Machine-learning estimates, not calculations

Task: estimate the ML-r2SCAN+rVV10 result for NdHg(100) with a Pt₂Si(112) overlayer.
Answer: work of separation 3.3 J/m²

Q: What does ML-r2SCAN+rVV10 give for P63/mmc Lu(10-11) on Im-3m W(110)?
A: The work of separation is 4.02 J/m².

Q: What does ML-r2SCAN+rVV10 give for Pm-3m YZn(100) on I4/mmm WSi2(001)?
A: The work of separation is 3.76 J/m².

Task: estimate the ML-r2SCAN+rVV10 result for ZrTe₂(0001) with a Ta₃Al₂C(110) overlayer.
Answer: work of separation 1.17 J/m²

Task: estimate the ML-r2SCAN+rVV10 result for ThSiO₄(100) with a W₂C(101) overlayer (remark: this method failed a lab check: work of separation).
Answer: work of separation 1.69 J/m²

Task: estimate the ML-r2SCAN+rVV10 result for MgAl₂Se₄(0001) with a GdNbO₄(110) overlayer.
Answer: work of separation 0.35 J/m²

Task: estimate the ML-r2SCAN+rVV10 result for SrCuAs(101̄0) with a LiI(110) overlayer.
Answer: work of separation 0.57 J/m²

Q: What does ML-r2SCAN+rVV10 give for AgCl(100) with a Ni₂Ge(001) overlayer (remark: this method failed a lab check: work of separation)?
A: The work of separation is 1.7 J/m².

Q: What does ML-r2SCAN+rVV10 give for Ba₂Nb₅O₉(001) with a PdCu₃(100) overlayer?
A: The work of separation is 1.49 J/m².

Task: estimate the ML-r2SCAN+rVV10 result for I4/mmm La2BiO2(101) on P63/mmc MoTe2(0001) (remark: this method failed a lab check: work of separation).
Answer: work of separation 0.52 J/m²

Q: What does ML-r2SCAN+rVV10 give for P(010) with a NaI(100) overlayer?
A: The work of separation is 0.27 J/m².

Q: What does ML-r2SCAN+rVV10 give for HfS₂(0001) with a TmAu(100) overlayer (remark: this method failed a lab check: work of separation)?
A: The work of separation is 1.81 J/m².